Approximate values: calculated results with some random noise added.

The value we adopt for the approximate r2SCAN binding energy (positive if they attract) (Ca_Hf(-2) + W_Hf(+1) → Ca_Hf–W_Hf(-1)) of Ca_Hf–W_Hf in baddeleyite-type HfO2 is 0.8 eV.
The value we adopt for the approximate HSE06 binding energy (positive if they attract) (Fermi level at mid-gap) of Hf on Ga's site next to Sn on Ga's site in β-Ga2O3 (C2/m) is about -0.38 eV.
With the approximate PBE0 functional, the binding energy (positive if they attract) (Ca_Hf(0) + Li_i(+1) → Ca_Hf–Li_i(+1)) for Ca_Hf–Li_i in monoclinic HfO2 (P2_1/c, monoclinic) (remark: the host may rearrange around Ca_Hf–Li_i(+1); the host may rearrange around Ca_Hf(0)) works out to about 0.30 eV.
The approximate r2SCAN number for the binding energy (positive if they attract) (As_Si(+1) + Be_Si(-2) → As_Si–Be_Si(-1)) of As_Si–Be_Si in 4H-SiC is 0.63 eV.
[approximate PBE0] The binding energy (positive if they attract) (F_O(+1) + H_i(-1) → F_O–H_i(0)) for F_O–H_i in m-HfO2 is about 0.75 eV.
If you need the binding energy (positive if they attract) (v_O(+2) + v_O(+2) → v_O–v_O(+4)) for a vacancy of O next to a vacancy of O in tetragonal SrTiO3 (I4/mcm) (remark: sensitive to the host's soft mode; the perfect host can distort, which the reference lacks; v_O–v_O(+4) may not be converged), approximate r2SCAN gives about 0.1 eV.
The binding energy (positive if they attract) (F_O(+1) + v_Hf(-1) → F_O–v_Hf(0)) for F on O's site next to a vacancy of Hf in monoclinic HfO2 (P21/c) (remark: the host may rearrange around F_O–v_Hf(0); the host may rearrange around v_Hf(-1)), according to approximate HSE06, is about 0.63 eV.
Approximate HSE06 | Zn on Ga's site next to interstitial Ga in beta-Ga2O3 (C2/m) | binding energy (positive if they attract) (Fermi level at mid-gap) | 2.2 eV
The approximate r2SCAN binding energy (positive if they attract) (Si_Hf(-1) + Ti_Hf(-1) → Si_Hf–Ti_Hf(-2)) for Si_Hf–Ti_Hf in monoclinic HfO2 is 0.1 eV.
Within the approximate HSE06 approximation, the binding energy (positive if they attract) (Ga_Sn(-1) + Y_Sn(+1) → Ga_Sn–Y_Sn(0)) for Ga on Sn's site next to Y on Sn's site in α-SnO (P4/nmm) takes the value 0.56 eV.
System: Al on Hf's site next to Ti on Hf's site in HfO2 (Pca21); functional: approximate r2SCAN; binding energy (positive if they attract) (Al_Hf(-1) + Ti_Hf(-2) → Al_Hf–Ti_Hf(-3)): -0.5 eV.
Approximate HSE06 predicts the binding energy (positive if they attract) (Fermi level at the conduction band's bottom) for Ge_Al–Zr_Al in wurtzite AlN (remark: the host may rearrange around Ge_Al–Zr_Al(-2)) to be about 1.1 eV.
In the approximate HSE06 description of Y_Al–v_N in wurtzite AlN (P6_3mc, hexagonal), the binding energy (positive if they attract) (Y_Al(0) + v_N(+2) → Y_Al–v_N(+2)) is 1.0 eV.
Within approximate r2SCAN, the binding energy (positive if they attract) (Ge_Si(0) + S_Si(+1) → Ge_Si–S_Si(+1)) for Ge on Si's site next to S on Si's site in diamond cubic Si (Fd-3m) comes to about 0.3 eV.
The entry for Be on Ga's site next to a vacancy of Ga in zinc-blende GaSb (F-43m) records the approximate HSE06 binding energy (positive if they attract) (Be_Ga(-1) + v_Ga(-1) → Be_Ga–v_Ga(-2)) as -0.45 eV.
This section concerns Ca_Al–Ga_Al in wurtzite AlN (P6_3mc, hexagonal), whose binding energy (positive if they attract) (Ca_Al(-1) + Ga_Al(0) → Ca_Al–Ga_Al(-1)) in approximate r2SCAN is about -0.13 eV.
